Machine-learning estimates, not calculations

1. zinc-blende GaAs (F-43m), Br on As's site next to interstitial vanadium (V, which isn't a vacancy): ML-estimated HSE06 binding energy (isolated defects minus complex) for Br_As^0 + vanadium_i^0 -> (Br_As–vanadium_i)^0 0.61 eV
2. zinc-blende boron arsenide, Te_i migration, q=+1: ML-estimated r²SCAN migration barrier 2.08 eV
3. ordered ferroelectric HZO, Ca_i migration, q=+2: ML-estimated r²SCAN migration barrier 2.12 eV
4. tetragonal stannous oxide, lithium-indium pair (Li_Sn–In_Sn): ML-predicted HSE06 binding energy (isolated defects minus complex) for neutral defects 0.18 eV
5. zinc-blende indium(III) phosphide, lithium-gallium pair (Li_In–Ga_P): estimated HSE06 (remark: shallow levels aren't counted) double acceptor level (−/2−) above Ev 1.32 eV
6. rutile germanium oxide (P42/mnm), niobium-nitrogen pair (Nb_Ge–N_O): ML-HSE06 (remark: shallow levels aren't counted) transition level (6+/+) above Ev 0.2 eV
7. beta-Ga2O3 (C2/m), Li on Ga's site next to interstitial Ni: ML-HSE06 (remark: shallow levels aren't counted) acceptor ionization energy (0/−) 3.65 eV
8. α-beryllia, tellurium-tantalum pair (Te_O–Ta_Be): ML-HSE06 binding energy (isolated defects minus complex) for neutral defects 1.55 eV
9. β-silicon nitride, Ge_i migration, q=+1: surrogate HSE06 migration barrier 0.16 eV
10. Si2N2O (Cmc21), Se migration by the vacancy mechanism, orthorhombic, on N's site, paired with a vacancy of N, charge +2: ML-estimated HSE06 migration barrier 4.61 eV
11. bulk 2H-tungsten diselenide, Pd_i migration, q=0: ML-r²SCAN migration barrier 1.03 eV
12. α-aluminium oxide, beryllium-iron pair (Be_i–Fe_Al): surrogate HSE06 binding energy (isolated defects minus complex) for neutral defects 3.21 eV
13. hexagonal boron nitride, silicon-indium pair (Si_B–In_B): ML-predicted HSE06 binding energy (isolated defects minus complex) for neutral defects 0.49 eV
14. m-zirconium oxide, rhenium-calcium pair (Re_Zr–Ca_Zr): ML-predicted HSE06 (remark: shallow levels aren't counted) triple acceptor level (2−/3−) above Ev 5.13 eV
15. c-silicon, iron-chlorine pair (Fe_i–Cl_i): ML-predicted HSE06 binding energy (isolated defects minus complex) for p-type limit, EF = Ev 0.01 eV
16. 4H-silicon carbide, diffusion of silicon-site tungsten via silicon vacancies, q=+3: estimated r²SCAN migration barrier 5.12 eV
17. 2H-MoS2 (P63/mmc), N on S's site next to interstitial Ni: ML-HSE06 (remark: shallow levels aren't counted) donor level (+/0) above Ev 0.08 eV
18. cubic zinc(II) selenide, fluorine-titanium pair (F_i–Ti_Zn): ML-predicted HSE06 (remark: shallow levels aren't counted) donor ionization energy (+/0) 1.04 eV
19. wurtzite aluminum nitride, sodium-sodium pair (Na_Al–Na_Al): estimated HSE06 binding energy (isolated defects minus complex) for Na_Al^0 + Na_Al^+ -> (Na_Al–Na_Al)^+ 0.97 eV
20. monoclinic hafnium dioxide, defect pair of a vanadium interstitial and arsenic substituting for hafnium: surrogate HSE06 (remark: shallow levels aren't counted) double acceptor level (−/2−) above Ev 4.5 eV
21. zinc-blende ZnTe, diffusion of zinc-site tin via zinc vacancies, q=0: ML-estimated HSE06 migration barrier 1.53 eV
22. cuprite dicopper oxide, As_i migration, q=+1: ML-r²SCAN migration barrier 0.71 eV
23. Sc2O3 (Ia-3), Cu migration by the interstitial mechanism, bixbyite, charge +1: ML-estimated r²SCAN migration barrier 0.78 eV
24. wurtzite gallium(III) nitride, nickel-carbon pair (Ni_i–C_N): surrogate HSE06 (remark: shallow levels aren't counted) acceptor ionization energy (0/−) 2.54 eV